Estimated by a model fitted to DFT

ML-predicted r²SCAN+rVV10 run on Fd-3m LaRu2(110) on I4/mmm MoSi2(101) finished: ideal work of separation (W_sep) = 3.83 J m-2